# Values estimated by a neural network for known or invented materials (not simulated directly)

When melt-quenched amorphous B25.1La10P3.5O61.4 is calculated with ML-DFT-r2SCAN (remark: a learned potential made the glass), the static dielectric constant ε0 is 9.2.
We ran ML-DFT-r2SCAN on melt-quenched amorphous In19.2Ga10.7Hf7.3Sn1.1O61.7 (remark: a learned potential made the glass) and found that its static dielectric constant ε0 is 15.6.
When melt-quenched amorphous SbTeSe (atomic ratio Sb:Te:Se = 12:17:71) is calculated with ML-DFT-r2SCAN (remark: a learned potential made the glass), the static dielectric constant ε0 is 18.8.
We ran ML-DFT-r2SCAN on amorphous P68Ta32 oxide (remark: a learned potential made the glass) and found that its static dielectric constant ε0 is 9.0.
We ran ML-DFT-r2SCAN on melt-quenched amorphous Mg38.8Si7.9O50.6N2.7 (remark: a learned potential made the glass) and found that its static dielectric constant ε0 is 9.3.
When amorphous W31Ga25In23Zn21 oxide is calculated with ML-DFT-r2SCAN (remark: a learned potential made the glass), the static dielectric constant ε0 is 12.4.
We ran ML-DFT-r2SCAN on melt-quenched amorphous AgGeTe (atomic ratio Ag:Ge:Te = 51:14:35) (remark: a learned potential made the glass) and found that its static dielectric constant ε0 is 24.9.
When melt-quenched amorphous Si19In11.5Sr5.9B3.2O49.6N10.9 is calculated with ML-DFT-r2SCAN (remark: a learned potential made the glass), the static dielectric constant ε0 is 9.8.
When melt-quenched amorphous NSe (atomic ratio N:Se = 62:38, mass density 2.467 g cm⁻³) is calculated with ML-DFT-r2SCAN (remark: a learned potential made the glass), the static dielectric constant ε0 is 9.8.
When melt-quenched amorphous FeGeSe (atomic ratio Fe:Ge:Se = 19:22:59) is calculated with ML-DFT-r2SCAN (remark: a learned potential made the glass), the static dielectric constant ε0 is 11.1.
We ran ML-DFT-r2SCAN on amorphous Pt88Ti12 oxide (remark: a learned potential made the glass) and found that its static dielectric constant ε0 is 14.5.
When melt-quenched amorphous In27.2Ta7Sn2.6O63.3 is calculated with ML-DFT-r2SCAN (remark: a learned potential made the glass), the static dielectric constant ε0 is 17.5.
We ran ML-DFT-r2SCAN on melt-quenched amorphous Si27Ca7.7Mg1.8O63.5 (remark: a learned potential made the glass) and found that its static dielectric constant ε0 is 5.98.
We ran ML-DFT-r2SCAN on melt-quenched amorphous Nb27.92W0.57O71.51 (remark: a learned potential made the glass) and found that its static dielectric constant ε0 is 24.2.
We ran ML-DFT-r2SCAN on melt-quenched amorphous Nb18.7Ti11.5O69.8 (remark: a learned potential made the glass) and found that its static dielectric constant ε0 is 27.1.
When a-SnC (atomic ratio Sn:C = 61:39, mass density 2.670 g cm⁻³) is calculated with ML-DFT-r2SCAN (remark: a learned potential made the glass), the static dielectric constant ε0 is 21.6.